# Properties predicted by machine learning for real and hypothetical materials (not first-principles results)

[ML-r2SCAN] amorphous hafnium oxide–crystalline Ir3Pd interface (remark: a learned potential made the glass; this method failed a lab check): effective gate work function φm,eff = 5.08 eV